According to ML-r²SCAN with HSE06 band edges, Zr2Si on 3C-SiC(001) (remark: this method failed a lab check) has an electron barrier of 0.46 eV. At the ML-r²SCAN with HSE06 band edges level, 4H-SiC(000-1) contacted by YSn3 (remark: this method failed a lab check) shows an electron barrier of 2.32 eV. At the ML-r²SCAN with HSE06 band edges level, AlN(000-1) contacted by V3Ir (remark: this method failed a lab check) shows an electron barrier of 2.38 eV. At the ML-r²SCAN with HSE06 band edges level, PtTe2 on InGaP2(001) (remark: this method failed a lab check) shows an electron barrier of 1.04 eV. At the ML-r²SCAN with HSE06 band edges level, InAs(001) contacted by Mo5Si3 (remark: this method failed a lab check) shows an electron barrier of -0.35 eV. According to ML-r²SCAN with HSE06 band edges, β-Ga2O3(100) contacted by YRh5 (remark: this method failed a lab check) has an electron barrier of 0.33 eV. According to ML-r²SCAN with HSE06 band edges, 4H-SiC(000-1) contacted by V (remark: this method failed a lab check) has an electron barrier of 1.04 eV. At the ML-r²SCAN with HSE06 band edges level, diamond(111) contacted by PtSi (remark: this method failed a lab check) shows an electron barrier of 4.52 eV. At the ML-r²SCAN with HSE06 band edges level, β-Ga2O3(001) contacted by YSb (remark: this method failed a lab check) shows an electron barrier of 0.03 eV. According to ML-r²SCAN with HSE06 band edges, ZnO(000-1) contacted by WB (remark: this method failed a lab check) has an electron barrier of -0.19 eV. According to ML-r²SCAN with HSE06 band edges, SiGe(110) contacted by RhPb2 (remark: this method failed a lab check) has an electron barrier of 0.76 eV. According to ML-r²SCAN with HSE06 band edges, Ge(001) contacted by Pd2Ge (remark: this method failed a lab check) has an electron barrier of 0.65 eV.